Estimates, from a fitted model

compound | ML-estimated elastic constant C11 [GPa]
MnRhNi: 222
Tm$_{0.82}$Dy$_{0.18}$Al$_{2}$ [Fd$\bar{3}$m]: 160
TlIn$_{0.99}$Sc$_{0.01}$Se$_{2}$ [I4/mcm]: 41.5
Cu$_{0.9977}$Pt$_{0.0023}$: 170
Fe$_{7}$Ge [Pm$\bar{3}$]: 221
AuInCu$_{2}$: 144
Ag$_{0.99}$Rh$_{0.01}$: 125
NdAlAsP: 136